Properties predicted by machine learning for known or invented materials (not calculations):

| Formula | Theory | Remark | Volumetric mass density [g/cm³] |
|---|---|---|---|
| non-crystalline CaO–ZnO (57 mol% CaO, 43 mol% ZnO) | ML-r2SCAN+rVV10 | a learned potential made the glass | 3.96 |
| a-Fe70B11C19 (at.%) | ML-r2SCAN | a learned potential made the glass | 7.18 |
| a-Y46Fe28B26 (at.%) | ML-r2SCAN | a learned potential made the glass | 4.89 |
| amorphous Ta59Ti17Si14Ga10 oxide | ML-r2SCAN+rVV10 | a learned potential made the glass | 6.08 |
| amorphous Ca35Se30In24W11 oxide | ML-r2SCAN+rVV10 | a learned potential made the glass | 4.90 |
| amorphous Ge42As8Sn24Te26 | ML-r2SCAN+rVV10 | a learned potential made the glass | 5.70 |
| non-crystalline (ZnO)0.601(SnO2)0.306(Ga2O3)0.093 | ML-r2SCAN+rVV10 | a learned potential made the glass | 5.93 |
| a-Co37Fe33Al24W6 (at.%) | ML-r2SCAN | a learned potential made the glass | 7.82 |
| amorphous Si37B29Hf25Ba9 oxide | ML-r2SCAN+rVV10 | a learned potential made the glass | 4.24 |
| non-crystalline Ge0.81Hf0.19O0.8N0.8 | ML-r2SCAN+rVV10 | a learned potential made the glass | 5.69 |
| amorphous Se76Al16Mg8 oxide | ML-r2SCAN+rVV10 | a learned potential made the glass | 3.92 |
| non-crystalline HfO2–Al2O3–Ta2O5 (86.4 mol% HfO2, 9.7 mol% Al2O3, 4 mol% Ta2O5) | ML-r2SCAN+rVV10 | a learned potential made the glass | 8.63 |
| amorphous Si65La26Zr9 oxynitride with 35% N | ML-r2SCAN+rVV10 | a learned potential made the glass | 4.15 |
| non-crystalline Ga8Ge12Te80 (at.%) | ML-r2SCAN+rVV10 | a learned potential made the glass | 5.48 |
| amorphous Sb27Ge30Te22Se21 | ML-r2SCAN+rVV10 | a learned potential made the glass | 5.46 |
| non-crystalline (BaO)0.742(Nb2O5)0.258 | ML-r2SCAN+rVV10 | a learned potential made the glass | 5.03 |
| non-crystalline Te0.58La0.27Y0.15O1.44N0.23 | ML-r2SCAN+rVV10 | a learned potential made the glass | 5.61 |
| a-Fe69Mo15B16 (at.%) | ML-r2SCAN | a learned potential made the glass | 7.92 |
| amorphous Hf39Al31Ta24Zr6 oxide | ML-r2SCAN+rVV10 | a learned potential made the glass | 7.32 |
| non-crystalline Si0.74Ba0.26O1.29N0.3 | ML-r2SCAN+rVV10 | a learned potential made the glass | 3.48 |
| amorphous Sb25Se61Nb14 | ML-r2SCAN+rVV10 | a learned potential made the glass | 5.11 |
| non-crystalline (TiO2)0.75(Nb2O5)0.25 | ML-r2SCAN+rVV10 | a learned potential made the glass | 4.20 |
| non-crystalline Si0.8Al0.2O0.5N0.93 | ML-r2SCAN+rVV10 | a learned potential made the glass | 2.93 |
| amorphous Ta78Si12Ti10 oxide | ML-r2SCAN+rVV10 | a learned potential made the glass | 6.59 |